1. K₆Y₃B₄Rh₉S₂₄ (Fmmm): ML-PBEsol+U low-frequency dielectric constant 11.9
2. Cs₂GeOCl₅ (Cmcm), at 300 K: ML-r²SCAN+rVV10 monoisotopic lattice thermal conductivity 0.48 W/m·K
3. La₂Y₂O₄TeF₂ (P-1): ML-r2SCAN B_0 96 GPa
4. Ra₂SiO₄ (C2/c): ML-r²SCAN and HSE06 low-frequency dielectric constant 15.4
5. amorphous 43.7In₂O₃·34.1HfO₂·17.8WO₃·4.4Ga₂O₃: ML-r²SCAN+rVV10 (remark: a learned potential made the glass) mass density 7.42 g/cm³
6. Nd₂ScTaO₆ (R3): ML-r2SCAN formation energy per atom -3.41 eV per atom
7. YZrPSe (R3m): ML-r2SCAN B_0 104 GPa
8. Ag(001)–LaPO₄(001) interface: ML-r²SCAN+rVV10 with HSE06 band edges n-type barrier height 3.07 eV
9. NbRh₃ on an InGaP₂(001) substrate: ML-r2SCAN interface energy per unit area 0.00 J m⁻²
10. BaCa7Al4Nb4O24 (P-43m): ML-PBE0 (remark: without LO-TO splitting) highest optical phonon frequency at Γ 872 cm^-1
11. GdSbO₄ (Cmmm), at 300 K: ML-r²SCAN+U monoisotopic lattice thermal conductivity 15.7 W/m·K
12. Li₂GaBO₄ (I-4): ML-r2SCAN m_e* 0.53 m_0
13. NaV₃O₈ (sodium trivanadate) (Ibam), carriers: electrons: ML-HSE06 with spin-orbit coupling where it matters, over all directions m_e* 2.04 m_0
14. MoReOsC (P3m1): ML-HSE06 predicted E_g 0.00 eV
15. TiTaN₃ (C2/c): ML-GW (G0W0 from r²SCAN) predicted E_g 1.73 eV
16. RbC₄N₅ (P2₁/c), S dopant on a N site: ML-DD-RSH-CAM (remark: further charges may be stable) charge-state transition level (+1/0) referenced to the VBM 4.06 eV
17. Bi₂O₂(SO₄) (C2/c), Pb dopant on a Bi site, in the growth that favours it most: ML-r²SCAN with HSE06 band edges (remark: further charges may be stable) formation energy ΔE_f with the Fermi level at the center of the bandgap -0.01 eV
18. Ga₂AlO₄ (Imma): ML-LDA B_0 192 GPa
19. Lu2WO6 (P212121), interstitial H: ML-DD-RSH-CAM (remark: further charges may be stable) charge-state transition level (0/−1) referenced to the VBM 5.61 eV
20. AgCo₂O₄ (Pmmn), at 300 K: ML-r²SCAN+U monoisotopic lattice thermal conductivity 19.0 W/m·K
21. CdZnO2 (C2): ML-HSE06 ε_∞ 4.41
22. β-Ga₁.₅In₀.₅O₃–β-Ga₀.₇₅Al₁.₂₅O₃ heterointerface on β-Ga₂O₃(−201): an ML model of a dielectric-dependent hybrid + SOC (remark: this method failed a lab check) valence-band offset (β-In₀.₅Ga₁.₅O₃ minus β-Al₁.₂₅Ga₀.₇₅O₃) 0.59 eV
23. YSbSe₃ (P2₁/m): ML-r²SCAN+rVV10 effective mass of holes 0.68 m_0
24. Cs₄HgAs₂ (R-3m), at 300 K: ML-r2SCAN monoisotopic lattice thermal conductivity 0.52 W/m·K